Provenance: each value below was estimated by a machine-learned model emulating the named method, and none was calculated or measured. Some random noise has been added.

Q: What is the ML-estimated HSE06 hybrid DFT total neutral-cluster binding energy for a vacant site bordered by one Mg and three Sb in substitutional positions in Ge (germanium)? A: 6.3 eV.
When the Pd–Pd complex (Pd_Si–Pd_Si) in Si-I is treated with ML-estimated HSE06 hybrid DFT, the binding energy of the complex (neutral pair from neutral constituents, positive means attraction) is 0.3 eV.
For a cobalt–zirconium defect pair (Co_Si–Zr_Si) in zinc-blende SiGe (ordered mixed crystal), the ML-estimated HSE06 hybrid DFT binding energy (positive if they attract) (between neutral defects) is 1.21 eV.
In this work, the binding energy (positive if they attract) (between neutral defects) for a complex of the Ta interstitial and the Co interstitial in zincblende Si0.5Ge0.5 (compositionally ordered alloy) at the ML-estimated HSE06 hybrid DFT level is 1.2 eV.
For the trap binding energy (last interstitial only, all species neutral, positive if trapped) for the Ti interstitial bound to a cluster of three Ga substituted next to a vacancy in diamond cubic Si (Fd-3m), the ML-estimated HSE06 hybrid DFT value is 1.4 eV.
Estimated binding energy of the added interstitial for the defect in α-Ge made by adding one H atom in an interstitial position to a single Zn3V defect (remark: all defects neutral) (ML-estimated HSE06 hybrid DFT): 2.3 eV.
The value we adopt for the ML-estimated HSE06 hybrid DFT binding energy of the complex for neutral defects (positive means attraction) of the (Niᵢ–B(Si)) defect complex in elemental silicon is 1.15 eV.
Method: ML-estimated HSE06 hybrid DFT; property: binding energy (positive if they attract) (between neutral defects); structure: a defect pair of substitutional vanadium and substitutional indium in Si (elemental silicon); value: 1.7 eV.
If you need the binding energy (positive if they attract) (between neutral defects) for the (Ga_Ge + Pd_i) complex in diamond-cubic Ge (Fd-3m, No. 227), ML-estimated HSE06 hybrid DFT gives about 0.94 eV.
The Eb for neutral pair from neutral constituents (positive = bound) obtained with ML-estimated HSE06 hybrid DFT for Mn at an interstitial site paired with Mn at an interstitial site in zinc-blende SiGe (chemically ordered alloy) is about 1.1 eV.
